NaSr2SbSe (P63/mmc) by ML-HSE06 hybrid DFT -> predicted fundamental gap including spin–orbit effects 1.44 eV
triclinic Cr3FeSeS3Cl4O12 (P-1) by ML-r2SCAN+rVV10 -> predicted fundamental gap including spin–orbit effects 1.25 eV